{"formula": "AlₓGa₁₋ₓSb (x = 0.1875)/InSb heterostructure grown on InAs₀.₈₇₅P₀.₁₂₅(001)", "xc": "ML-HSE06 + spin-orbit coupling", "remark": "this method failed a lab check", "hole barrier from the first layer into the second [eV]": -0.4}